Co2WGa2 in P4/mbm by ML-r2SCAN meta-GGA → cohesive energy E_c 4.62 eV/atom
iron oxyfluoride in P2/m by ML-r2SCAN+U → maximum ω_LO(Γ) 741 cm-1
Tl3Ca2USe6 in C2/m by ML-r2SCAN+rVV10 → E(next same-spin CB) − E(lowest CB) 0.00 eV
Rh3Co2As4 in C2/m, neutral Rh vacancy, Rh-rich by ML-r2SCAN+rVV10 → total moment difference (final − initial) 0.01 μB
Cu4Fe2OCl10 in I4/mcm by ML-r2SCAN+rVV10 and r2SCAN → IR intensity of the most intense mode 813 km/mol
F-43m NiMnSb(111) on Cm ScAl3N4(010) [wurtzite (11-20)] by ML-r2SCAN+rVV10 → shortest interatomic distance across the interface 1.93 Å
MoCo2Ni in R-3m by ML-r2SCAN meta-GGA → vibrational free energy at 100 K 35.2 meV per atom
Ti9Sn3As3Se in Cmc21 by ML-r2SCAN meta-GGA → cohesive energy E_c 4.72 eV/atom
CuAg6Au5 in Immm by ML-r2SCAN meta-GGA → volume magnetization μ_0M 0.033 T
LaSiBr in P-3m1 by ML-r2SCAN+D4 → Young's modulus (Y) 34.1 GPa
RbNaCeBr6 in Pmma by ML-r2SCAN+rVV10 → V/N 36.1 Å³ per atom
Cd2VSbO6 in R3, at 300 K by ML-r2SCAN meta-GGA → Λ_median of heat-carrying phonons 41 nm
sodium thioantimonite in P213 by ML-r2SCAN shifted to the HSE06 gap → long-wavelength index of refraction 2.24
ZrPd12Y3 in P4/mmm by ML-r2SCAN meta-GGA → interband contribution to ε_2 at 2 eV 23.1
clinosafflorite (cobalt diarsenide) by ML-r2SCAN meta-GGA → energy separation between the two lowest conduction bands 0.01 eV
Ca3SnN3F in C2/c by ML-r2SCAN meta-GGA → predicted band gap volume deformation potential -4.28 eV